* ordered CdSn$_{0.5}$Si$_{0.5}$P$_{2}$ (space group I-4), Sb on the Sn site (Sb$_{Sn}$), growth conditions giving the lowest defect formation energy: ML-r²SCAN with HSE06 band edges (remark: further charges may be stable) formation energy ΔE$_{f}$ with the Fermi level at the center of the bandgap 1.0 eV
* La$_{3}$Au$_{2}$(111) surface (space group P4/mbm): an ML model of the study of adsorption in HSE06+D4 (starting from r²SCAN's structures) HSE06-D4 adsorption energy of HCOO -3.9 eV
* β-Al$_{1.25}$In$_{0.25}$Ga$_{0.5}$O$_{3}$/β-Al$_{0.5}$In$_{0.25}$Ga$_{1.25}$O$_{3}$ heterostructure, (−201) orientation, at the in-plane lattice constant of β-Al$_{0.75}$In$_{0.25}$GaO$_{3}$: an ML model of a dielectric-dependent hybrid+SOC (remark: this method failed a lab check) E$_{v}$(first layer) - E$_{v}$(second layer) -0.3 eV
* Bi$_{3}$AgIn$_{5}$ (space group P-62m): ML-r2SCAN plasma frequency ω$_{p}$ 4.7 eV
* TiV2Tc3 (space group P4/mmm), (212) surface: ML-r2SCAN surface energy γ 3.2 J m-2
* RbScS2 (space group P212121): ML-r2SCAN hole mass 1.3 m_0
* Ba3P4 (space group Fdd2), (001) surface, from the bulk band edges: ML-HSE06 ionization energy 3.2 eV
* rhombohedral Bi$_{2}$Te$_{3}$ (0001) covered by cubic LaSe (100): ML-r²SCAN+rVV10 (remark: this method failed a lab check) interfacial work of separation 0.9 J m-2
* Ba$_{2}$CrS$_{4}$ (space group Pnma): ML-HSE06 predicted energy gap 1.5 eV
* Ti$_{3}$N$_{2}$B(11-23) surface (space group P6$_{3}$/mmc): ML-r2SCAN WF 3.5 eV
* amorphous Co$_{0.81}$B$_{0.13}$Ga$_{0.06}$ alloy: ML-r2SCAN (remark: a learned potential made the glass; the modulus is about 15% above a fully relaxed glass's) tensile modulus 157 GPa
* amorphous As55Ga15Te30: ML-r²SCAN+D3 (remark: a learned potential made the glass) predicted energy gap excluding band tails 1.2 eV
* Mg$_{2}$SnS$_{4}$(101) surface (space group I-42m): ML-r2SCAN ionization energy 6.6 eV
* cubic NaBr (100)/cubic CaO (100): ML-r²SCAN+rVV10 with HSE06 band edges E$_{v}$(film) - E$_{v}$(substrate) -1.2 eV
* AlGe$_{2}$B$_{12}$ (space group R3m): ML-r2SCAN B$_{0}$ 165 GPa
* Ba3MgHfWO9 (space group P63mc), neutral O vacancy, O-rich: ML-r2SCAN E$_{f}$ 6.0 eV
* La$_{7}$Mn$_{7}$Bi$_{15}$Pt$_{3}$O$_{13}$ (space group C2/m): ML-r2SCAN predicted energy gap 0.0 eV
* La$_{3}$YSn$_{12}$(001) surface (space group P4/mmm): ML-r2SCAN WF 4.1 eV
* a-As$_{0.61}$Te$_{0.23}$Ge$_{0.16}$: ML-r2SCAN (remark: a learned potential made the glass) total dielectric constant (electronic + ionic) 19
* Ta$_{3}$In(210) surface (space group Pm-3n): ML-r2SCAN WF 4.2 eV
* SrNiP$_{2}$O$_{7}$ (space group P2$_{1}$/c), T/K = 300: ML-r²SCAN+U lattice contribution to thermal conductivity in the isotopically pure limit 2.4 W m⁻¹ K⁻¹
* GdO (space group Fm-3m), (331) surface: ML-r2SCAN surface energy γ 1.2 J m-2
* Ca$_{2}$SiO$_{4}$ (space group P2$_{1}$/c), O self-interstitial (O$_{i}$): ML-r²SCAN with HSE06 band edges (remark: further charges may be stable) E(+/0) - E$_{VBM}$ 1.0 eV
* Y$_{3}$Te$_{2}$O(0001) surface (space group P-3m1): ML-r²SCAN+rVV10 WF 3.6 eV